Approximate values from a learned model for known or invented materials (not first-principles results).

Calculations on Ba₃Ca₅La₃Fe₂F₂₉(1 0 2̄) (P2₁/c) with ML-r2SCAN+U yield an ionisation energy of 4.58 eV.
Calculations on H in an interstitial position in CuAl₂PN₄ (I4̄2m) with an ML model of the study of a defect (r2SCAN, against HSE06's band edges) (remark: further charges may be stable) yield a defect formation energy for a midgap Fermi level, minimized over the allowed atomic chemical potentials of 2.20 eV.
With ML-HSE06, we obtain for Cs₂Mn(SSe₄)₂·2H₂O(1 0 3) (P1̄) (from the bulk band edges) an ionisation energy of 5.17 eV.
With ML-HSE06 on a learned potential's paths, we obtain for O vacancy hopping in Ba₃Sr₂Ce₃Zr₂O₁₅ (Pnma) (ion charge: -2, path: the easiest) an activation energy for migration of 0.53 eV.
Calculations on Ag8In (Cmmm) with ML-r2SCAN yield an elastic shear modulus of 26.9 GPa.
With ML-r2SCAN with HSE06 band edges, we obtain for Na vacancy in Na8PbO6 (R-3) (in the growth that favours it most) (remark: further charges may be stable) a formation energy with the Fermi level at midgap of 1.17 eV.
With ML-r2SCAN, we obtain for Fe₂Al₅Si₃ (Pmma) an E_form of -0.15 eV/atom.
With ML-r2SCAN, we obtain for a neutral Pt vacancy in Ti12InPt6NO3 (Pm) (Pt-rich) a defect formation energy of 2.90 eV.
Calculations on In₇Te₃HSO₂₀ (P2₁/c) (at 300 K) with ML-r2SCAN yield a lattice contribution to thermal conductivity in the isotopically pure limit of 2.84 W/(m·K).
Calculations on Tl₂ZnGeS₄ (P4̄2m) with ML-r2SCAN yield an E_form of -0.57 eV/atom.
Calculations on Al incorporated on the Zn sublattice in zinc orthostannate (Zn₂SnO₄) (P4₁22) with ML-HSE06 (remark: further charges may be stable) yield an ε(+1/0) − Ev of 3.27 eV.
With ML-r2SCAN, we obtain for a dilute Mg solute in zirconium (Zr) (P6/mmm) an enthalpy of solution from the pure element of 0.26 eV.
Calculations on C8H8Cu2N8 (P21/c) with ML-r2SCAN+rVV10 yield a hole effective mass mp* of 8.7 m0.
With ML-r2SCAN, we obtain for the (100) surface of ZrNbTc (I4mm) a work function of 3.51 eV.
Calculations on La₂Cu₅Ga (Cmcm) with ML-r2SCAN yield a ħω_p of 3.09 eV.
Calculations on the (011) surface of Ca2AuIn3 (Pmm2) with ML-r2SCAN yield a surface energy γ of 0.74 J m-2.
Calculations on interstitial Cu in Lu16Zr15SiO56 (Cm) with ML-HSE06 (remark: further charges may be stable) yield an ε(+1/0) − Ev of 4.25 eV.
Calculations on amorphous 50.3MgO·47.2SiO₂·2.6Al₂O₃ with ML-r2SCAN (remark: a learned potential made the glass) yield a static dielectric constant ε0 of 7.15.
With ML-r2SCAN+rVV10, we obtain for Rb₂Ce₂NpS₆ (P1̄) a predicted electronic band gap of 0.50 eV.
Calculations on Y₂RhB₁₀ (Pbam) with ML-PBEsol yield a room-temperature resistivity of 29.8 uOhm cm.
Calculations on amorphous Li58Si35La7 oxide with ML-r2SCAN (remark: a learned potential made the glass) yield a static dielectric constant ε0 of 8.3.
Calculations on BeZnGa₂As₂Te₂ (P222₁) with ML-r2SCAN yield an average linear thermal expansion coefficient at 300 K of 7.6 ×10⁻⁶ K⁻¹.
With ML-r2SCAN+rVV10, we obtain for a-Si₄Te₆₀S₃₆ (remark: a learned potential made the glass) a density of 4.61 g/cm^3.
Calculations on YSc2N3 (P-3m1) with ML-r2SCAN (remark: without LO-TO splitting) yield an ω_max(Γ) of 626 cm⁻¹.